# Properties predicted by machine learning (not simulated directly)

1. CsBeCl3 (space group R3m): ML-r2SCAN meta-GGA electronic dielectric permittivity ε<sub>el</sub> (r2SCAN meta-GGA) 2.60